Task: estimate the ML-r2SCAN+rVV10 result for the interface between TiAl (101) and scheelite-structured BaWO4 (001).
Answer: separation between the metal and substrate slabs 1.4 Å

Task: estimate the ML-r2SCAN+rVV10 result for the interface between Cu3Au (111) and fluorite-structured BaF2 (110).
Answer: separation between the metal and substrate slabs 2.5 Å

Q: What does ML-r2SCAN+rVV10 give for the interface between Pb (001) and spinel-structured MgGa2O4 (001)?
A: The separation between the metal and substrate slabs is 3.1 Å.

Task: estimate the ML-r2SCAN+rVV10 result for the interface between Zn (0001) and scheelite-structured HfGeO4 (001).
Answer: separation between the metal and substrate slabs 2.6 Å

Task: estimate the ML-r2SCAN+rVV10 result for the interface between Bi (0001) and zircon-structured ZrSiO4 (100).
Answer: separation between the metal and substrate slabs 2.5 Å

Q: What does ML-r2SCAN+rVV10 give for the interface between Co (0001) and Ga2O3 (11−20) (corundum type)?
A: The separation between the metal and substrate slabs is 1.5 Å.

Q: What does ML-r2SCAN+rVV10 give for the interface between Tl (0001) and ilmenite-structured ZnTiO3 (0001)?
A: The separation between the metal and substrate slabs is 2.2 Å.

Task: estimate the ML-r2SCAN+rVV10 result for the interface between Pb (111) and orthorhombic perovskite-structured LaGaO3 (010).
Answer: separation between the metal and substrate slabs 1.9 Å

Q: What does ML-r2SCAN+rVV10 give for the interface between Sc (0001) and Sr-terminated orthorhombic perovskite-structured SrHfO3 (010)?
A: The separation between the metal and substrate slabs is 2.5 Å.

Task: estimate the ML-r2SCAN+rVV10 result for Ni(111) on OsB2(210) (ruthenium diboride structure).
Answer: separation between the metal and substrate slabs 1.2 Å

Task: estimate the ML-r2SCAN+rVV10 result for the interface between Pd (001) and Ta-terminated 211 MAX-structured Ta2AlC (0001).
Answer: separation between the metal and substrate slabs 2.1 Å

Q: What does ML-r2SCAN+rVV10 give for the interface between Ag (111) and rutile-structured MgF2 (101)?
A: The separation between the metal and substrate slabs is 2.5 Å.